At the ML-r²SCAN level, BaCaZrSnO6 (F-43m, no. 216) shows a predicted direct band gap of 4.72 eV.
At the ML-HSE level, CsRbCa2P2S8 (P21/m, no. 11) shows a predicted direct band gap of 3.60 eV.
At the ML-r²SCAN level, Mg3Ti2O7 (Fmm2) shows a predicted direct band gap of 3.35 eV.
According to ML-HSE, Sr2Ca3HgGe2Se4O4 (P-43m, no. 215) has a predicted direct band gap of 1.71 eV.
At the ML-r2SCAN+U level, Ca8Zn12O25F15 (I4/mcm, no. 140) shows a predicted direct band gap of 0.60 eV.
According to ML-r2SCANh, Ca4HfZrO8 (Pbam, no. 55) has a predicted direct band gap of 5.33 eV.
At the ML-HSE level, Na6ZnSn2 (C2/m, no. 12) shows a predicted direct band gap of 0.47 eV.
According to ML-r2SCAN+U, Mn2FeO3 (C2/c, no. 15) has a predicted direct band gap of 1.64 eV.
According to ML-optB86b-vdW, CsNaCaI4 (Pnma, no. 62) has a predicted direct band gap of 3.70 eV.
According to ML-HSE, SrZrSi2O7 (P21/c, no. 14) has a predicted direct band gap of 6.78 eV.
According to ML-HSE, CaLaAsSe (R3m, no. 160) has a predicted direct band gap of 1.80 eV.
At the ML-r2SCANh level, Ga2NAs3O12 (P63/m) shows a predicted direct band gap of 4.40 eV.
According to ML-HSE, NaCuHgHfO4 (P2/m) has a predicted direct band gap of 2.98 eV.
According to ML-r2SCAN+rVV10, CsI (Fm-3m, no. 225) has a predicted direct band gap of 4.49 eV.
At the ML-r²SCAN level, InAl(BO3)2 (R32) shows a predicted direct band gap of 4.76 eV.
At the ML-HSE level, Ba3MgV2O9 (P-3m1, no. 164) shows a predicted direct band gap of 2.93 eV.